Q: What does ML-r2SCAN+rVV10 with HSE06 band edges give for orthorhombic perovskite YScO3(100) with a tetragonal LaOCl(001) overlayer?
A: The VBM of the film relative to the substrate is -0.53 eV.

Q: What does ML-r2SCAN+rVV10 with HSE06 band edges give for tetragonal InGaSb2(001) [zincblende (100)] with a hexagonal Al5C3N(0001) overlayer?
A: The VBM of the film relative to the substrate is -1.59 eV.

Q: What does ML-r2SCAN+rVV10 with HSE06 band edges give for Fm-3m CaSe(100) on Cc Cu2GeSe3(010)?
A: The VBM of the film relative to the substrate is -0.89 eV.

Q: What does ML-r2SCAN+rVV10 with HSE06 band edges give for TiO2(100) (P4_2/mnm) with a NaCl-type KH(100) overlayer, lattice match 2?
A: The VBM of the film relative to the substrate is 2.56 eV.

Task: estimate the ML-r2SCAN+rVV10 with HSE06 band edges result for tetragonal SnO2(100) with a tetragonal Ga2AsP(100) [zincblende (110)] overlayer.
Answer: VBM of the film relative to the substrate 3.03 eV

Q: What does ML-r2SCAN+rVV10 with HSE06 band edges give for F-43m YNiSb(110) on R-3c RhF3(01-12)?
A: The VBM of the film relative to the substrate is 1.74 eV.

Task: estimate the ML-r2SCAN+rVV10 with HSE06 band edges result for P63/mmc Na3Sb(10-10) on Fm-3m ZrO2(111).
Answer: VBM of the film relative to the substrate 4.10 eV

Q: What does ML-r2SCAN+rVV10 with HSE06 band edges give for α-CaF2(111) with a tetragonal CaO2(001) overlayer?
A: The VBM of the film relative to the substrate is 3.33 eV.

Q: What does ML-r2SCAN+rVV10 with HSE06 band edges give for trigonal CaMg2Sb2(0001) with a cubic BAs(110) overlayer?
A: The VBM of the film relative to the substrate is -0.54 eV.

Q: What does ML-r2SCAN+rVV10 with HSE06 band edges give for orthorhombic SrBi2Ta2O9(100) with a trigonal Sm2O2Se(01-11) overlayer (remark: 4f levels left out)?
A: The VBM of the film relative to the substrate is 2.03 eV.

Task: estimate the ML-r2SCAN+rVV10 with HSE06 band edges result for hexagonal BN(0001) with an orthorhombic BaCO3(001) overlayer.
Answer: VBM of the film relative to the substrate 1.08 eV

Task: estimate the ML-r2SCAN+rVV10 with HSE06 band edges result for tetragonal AlInP2(100) [zincblende (110)] with a tetragonal InGaAs2(100) [zincblende (110)] overlayer.
Answer: VBM of the film relative to the substrate 0.74 eV